Values estimated by a neural network for materials that may not exist (not simulated directly):

ML-r²SCAN+rVV10 with HSE06 band edges run on cubic SnTe(111)/trigonal PtS2(0001) interface finished: CBO (SnTe relative to PtS2) = 0.09 eV
ML-r²SCAN+rVV10 with HSE06 band edges run on R-3m Bi2Te2S(0001) on Cm InGa3N4(010) [wurtzite (11-20)] finished: CBO (Bi2Te2S relative to InGa3N4) = -1.64 eV
ML-r²SCAN+rVV10 with HSE06 band edges run on rhombohedral LaCuO2(01-12)/orthorhombic LaGaO3(110) interface finished: CBO (LaCuO2 relative to LaGaO3) = -0.04 eV
ML-r²SCAN+rVV10 with HSE06 band edges run on tetragonal TeO2(100)/tetragonal Ba3SiO5(112) interface, lattice match 2 finished: CBO (TeO2 relative to Ba3SiO5) = -1.96 eV
ML-r²SCAN+rVV10 with HSE06 band edges run on cubic CdSe(110)/orthorhombic perovskite YScO3(001) interface finished: CBO (CdSe relative to YScO3) = -3.80 eV
ML-r²SCAN+rVV10 with HSE06 band edges run on anosovite-type Ta3N5(001)/cubic CaTe(100) interface finished: CBO (Ta3N5 relative to CaTe) = -0.97 eV
ML-r²SCAN+rVV10 with HSE06 band edges run on tetragonal BiOCl(001)/rhombohedral GeTe(11-20) interface finished: CBO (BiOCl relative to GeTe) = -0.77 eV
ML-r²SCAN+rVV10 with HSE06 band edges run on R-3m Sr2NBr(10-14) on Fm-3m ZrO2(111), fit 2 finished: CBO (Sr2NBr relative to ZrO2) = 0.76 eV
ML-r²SCAN+rVV10 with HSE06 band edges run on cubic PbSe(100)/orthorhombic Sc2S3(001) interface finished: CBO (PbSe relative to Sc2S3) = -0.53 eV
ML-r²SCAN+rVV10 with HSE06 band edges run on orthorhombic ScAlN2(110) [wurtzite (10-10)]/orthorhombic SrZrO3(010) interface, lattice match 2 finished: CBO (ScAlN2 relative to SrZrO3) = 0.61 eV
ML-r²SCAN+rVV10 with HSE06 band edges run on rhombohedral Bi2Te3(0001)/orthorhombic Rh2O3(001) interface finished: CBO (Bi2Te3 relative to Rh2O3) = -1.52 eV
ML-r²SCAN+rVV10 with HSE06 band edges run on rhombohedral MgAl2Se4(0001)/tetragonal CuGaSe2(110) interface finished: CBO (MgAl2Se4 relative to CuGaSe2) = 0.78 eV